Estimates, from a fitted model

Columns: ML-estimated index of refraction; ML-estimated atomic volume Ω [Å^3]; ML-estimated Vickers hardness [GPa]; ML-estimated bulk modulus K [gigapascals]; ML-estimated thermal conductivity [W m⁻¹ K⁻¹]
AsH3 (hydrogen arsenide) | 1.86 14.81 1.14 5.8 5.4
LiNiF3 | 1.50 10.00 2.50 83 4.29
Hg0.97Pb0.03I2 | 2.52 40.1 0.360 13.6 0.51
Li6 Mg1 O16 S4 | 1.51 11.48 2.84 46.1 1.91
B1 H1 O9 P2 Rb1 V1 | 1.63 12.26 7.3 48.3 2.32
Cs2Ca2Cr3O12 | 1.81 17.58 3.17 28.3 1.67
Ba6 Co2 Fe6 Ge3 O24 | 1.98 14.73 5.9 92 1.99
Al2 Ba1 O3 S1 | 1.79 17.20 5.2 73 2.25
Zn3P1.84As0.16 | 3.36 18.71 3.97 73 3.56
Cu1.76Bi0.24O | 2.93 14.06 2.41 88 1.58
Ag2Mn2W3O12 | 2.22 12.67 4.43 97 1.47
La1 O12 P4 Rb1 (C2/c, #15) | 1.60 14.10 5.2 56 2.16
O3 Tm1 Y1 | 1.94 14.08 7.9 155 4.09
Eu2 Ni1 O6 W1 | 2.31 12.29 8.8 144 2.83
Cl3 I3 Pt1 Rb2 | 2.33 33.2 0.75 15.8 0.64
C3 Cl1 Er1 O13 P3 S1 | 1.55 17.07 3.80 26.6 2.60
SrSi3SnO9 | 1.63 13.19 7.7 121 2.71
O9 Pr4 Y2 | 2.02 15.92 7.1 139 3.09
H8 Hf1 O12 Se2 (Fddd, #70) | 1.60 10.95 1.68 26.3 1.43
Eu4 K2 Nb2 O13 Rh2 | 2.37 13.57 7.6 135 2.42
Ba1 F14 P2 Sr1 | 1.37 14.02 1.72 34.8 1.30
S2 Tl2 Zn1 | 2.89 25.0 0.73 27.2 0.68
Cl1 F1 Na6 O8 Y2 | 1.57 14.02 2.64 57 1.48
O2H8PtBr5.88Cl0.12 | 1.88 17.00 0.86 12.2 1.03